# Properties predicted by machine learning

Calculations on Te0.83B0.17O1.748N0.112 glass with ML-r2SCAN+rVV10 (remark: a learned potential made the glass) yield a gravimetric density of 5.21 g/cm^3.

Calculations on the neutral Ag vacancy (V_Ag) in orthorhombic AgAlMg2S4 (Pmn21) (Ag-rich) with ML-DFT-r2SCAN yield a defect formation energy of 1.78 eV.

With ML-r2SCAN+rVV10, we obtain for orthorhombic Ca2Ir5Ru5Zr8 (111) (Cmm2) a vacuum work function of 3.58 eV.

Calculations on a NiBi2 contact to InGaP2(001) with ML-DFT-r2SCAN yield an interface energy E_int of 0.44 J m-2.

With ML-r2SCAN+rVV10 with HSE06 band edges, we obtain for the TaNi3(100)/La2O2Se(01-11) contact (remark: this method failed a lab check) an n-type Schottky barrier of 1.11 eV.

With ML-DFT-HSE06, we obtain for Al0.75Mg0.25O0.776N0.4 glass (remark: a learned potential made the glass) an estimated bandgap energy with band tails included of 3.61 eV.

With ML-DFT-r2SCAN, we obtain for K2Pt(CN)6 (P-31m) a static dielectric constant ε0 of 3.77.

Calculations on Fe vacancy in CaFeSiO5 (C2/c) with ML-r2SCAN with HSE06 band edges (remark: further charges may be stable) yield a (-/0) CTL above the VBM of 1.19 eV.